crystal	space group	functional	result
interface between Hf₂Ga₃ and 3C-SiC (001)	-	ML-r2SCAN	interface energy 2.04 J/m²
orthorhombic V₂Co₃	#64	ML-r2SCAN	formation energy -0.04 eV per atom
Pd2AgB	R3m	ML-r2SCAN	shear modulus 43.9 GPa
ZnSe (110)/Cu₂ZnSiS₄ (110) stack	-	ML-r2SCAN+rVV10 with HSE06 band edges	valence offset (film less substrate) -0.43 eV